Estimated by a model fitted to DFT

formula, functional, remark, work of separation [J/m²]
cubic HfIr3(111)/cubic HgF2(110) junction, ML-estimated r²SCAN+rVV10, this method failed a lab check: work of separation, 2.8
cubic Rh(100)/rhombohedral KLaO2(10-14) junction, ML-estimated r²SCAN+rVV10, this method failed a lab check: work of separation, 1.2
hexagonal YbSi2(11-20)/tetragonal Ti5Si4(100) junction, ML-estimated r²SCAN+rVV10, -, 2.7
Ibam Ba2ZnSb2(010) on Fm-3m ScN(100), ML-estimated r²SCAN+rVV10, -, 0.6
Pnnm CrB4(100) on Pm-3m ScPt(110), ML-estimated r²SCAN+rVV10, -, 3.9
Fm-3m Mg2Si(110) on Pnnm OsSb2(010), ML-estimated r²SCAN+rVV10, -, 1.3
Pm-3m VIr3(100) on Pm-3m Cu3Au(100), ML-estimated r²SCAN+rVV10, -, 5.6
tetragonal NbRu(101)/orthorhombic Ag2GeO3(001) junction, ML-estimated r²SCAN+rVV10, this method failed a lab check: work of separation, 3.2
cubic TaIr3(100)/orthorhombic PtF4(010) junction, ML-estimated r²SCAN+rVV10, this method failed a lab check: work of separation, 4.2
B-ended aluminium diboride-type VB2(0001) covered by Sr(111), ML-estimated r²SCAN+rVV10, "this method has passed no lab check, and failed one on pairs that react", 2.9
P4/mmm TiAl(001) on I-42m Cu2CdGeTe4(103), ML-estimated r²SCAN+rVV10, this method failed a lab check: work of separation, 3.3
monoclinic ZrTe3(001)/tetragonal SnF4(001) junction, ML-estimated r²SCAN+rVV10, this method failed a lab check: work of separation, 0.2
cubic NdZn(100)/orthorhombic BiGaO3(100) junction, ML-estimated r²SCAN+rVV10, this method failed a lab check: work of separation, 3.1
cubic Ca(111)/rhombohedral RbLaSe2(0001) junction, ML-estimated r²SCAN+rVV10, this method failed a lab check: work of separation, 0.1
tetragonal PrOI(001)/tetragonal MgH2(100) junction, ML-estimated r²SCAN+rVV10, -, 0.1
monoclinic Pt5Se4(001)/hexagonal CdS(11-20) junction, ML-estimated r²SCAN+rVV10, this method failed a lab check: work of separation, 0.5